monoclinic Ni3Sn4(001) grown on cubic IrP3(100) was studied in ML-r²SCAN+rVV10 (remark: this method failed a lab check), where its work of separation per unit area equals 1.89 J/m².

SiIn4Se8 (space group F-43m) was studied in ML-r²SCAN and r²SCAN+rVV10, where its static εr equals 14.0.

Gd2Pt3Ge2 (space group Pbam) was studied in ML-r²SCAN, where its plasma frequency equals 2.34 eV.

Within ML-r²SCAN, Mg4Ir2InSi (space group P-6m2) is found to have a predicted energy gap of 0.00 eV.

Within ML-r²SCAN with HSE06 band edges, Pd on Si(001), with segregated Al (remark: this method failed a lab check) is found to have an electron Schottky barrier of 0.62 eV.

samarium ditelluride (space group P4/nmm) was studied in ML-r²SCAN+rVV10, where its heat of formation equals -1.46 eV/atom.

RaBa2O3 (space group P-3m1) was studied in ML-HSE, where its high-frequency dielectric constant equals 3.70.

Within ML-r²SCAN, CaIrMg4 (space group Pbcm) is found to have a heat of formation of -0.27 eV/atom.

Within ML-HSE, the Ga2SiO5(10-1) surface (space group P21/m) (from the bulk band edges) is found to have an ionisation energy of 9.18 eV.

the 1L-antimonene/CuZn(110) interface was studied in ML-r²SCAN+rVV10 with HSE06 band edges (remark: this method failed a lab check), where its electron Schottky barrier equals 0.62 eV.

the BaPb2Si3O9(101) surface (space group C2/c) was studied in ML-r²SCAN+rVV10, where its surface formation energy equals 0.70 J/m².

Within ML-r²SCAN, the TiIr/O-terminated diamond(001) contact is found to have an interfacial energy of -4.96 J/m².